Machine-learning estimates, not calculations

baddeleyite-type HfO2, H_i interstitial beside a P_O substitution
functional: ML-estimated HSE06
binding energy in the neutral charge state: 4.22 eV

InGaZnO4 in P2/m, nearest-neighbor pair of Sr substituting for Zn and substitutional F on the O sublattice, an ordered alloy
functional: ML-estimated HSE06
binding energy (positive if they attract) (F_O(+1) + Sr_Zn(0) → F_O–Sr_Zn(+1)): 0.28 eV

bixbyite Y2O3, complex of an extra, interstitial Cl atom and a Na atom at an interstitial site
functional: estimated HSE06
remark: shallow levels aren't counted
ε(+3/+2) − E_V: 0.07 eV

Cu2O in Pn-3m, Al in interstitial configuration [+3], cuprite
functional: ML-r2SCAN
migration barrier: 0.77 eV

zinc-blende ZnSe, nearest-neighbor pair of a Mn interstitial and interstitial C
functional: estimated HSE06
remark: shallow levels aren't counted
transition level above valence band (+1/0): 1.45 eV

α-GaN, 1NN complex of an interstitial Mn atom with Al occupying one Ga site
functional: ML-predicted HSE06
remark: shallow levels aren't counted
transition level above valence band (+3/+2): 0.61 eV

GaSb-I, nearest-neighbor pair of a Zn_Ga substitution and substitutional Sn on the Ga sublattice
functional: estimated HSE06
neutral complex dissociation energy: 0.98 eV

α-Al2O3, nearest-neighbour pair of a single Cr interstitial and Zn on the Al sublattice
functional: ML-predicted HSE06
remark: shallow levels aren't counted
-1/-2 charge-state transition energy above the VBM: 7.82 eV